Machine-learning estimates, not calculations

Crystal & System & Theory & Neutral binding energy [eV] \\
\hline
wurtzite GaN & complex of a single Cl atom replacing N and one Si atom in place of a host Ga atom at nearest-neighbour separation & ML-HSE06 & 0.13 \\